Within an ML model of the study of a defect (r2SCAN, against HSE06's band edges), an interstitial nickel atom in Cu3Cd3P2S8 in P1 (remark: further charges may be stable) is found to have a defect formation energy for a midgap Fermi level, minimized over the allowed atomic chemical potentials of 1.7 eV.
Within ML-r2SCAN with HSE06 band edges, an aluminum vacancy defect in AlGaHgGeAs4 in P-421m (in the growth that favours it most) (remark: further charges may be stable) is found to have a midgap formation energy of 2.1 eV.
Zn on Tl's site in KTlO2 in R-3m (in the growth that favours it most) was studied in ML-r2SCAN with HSE06 band edges (remark: further charges may be stable), where its midgap formation energy equals 1.7 eV.
Within ML-r2SCAN+rVV10 with HSE06 band edges, a lanthanum vacancy defect in La10Te19 in P42/n (in the growth that favours it most) (remark: further charges may be stable) is found to have a midgap formation energy of 1.4 eV.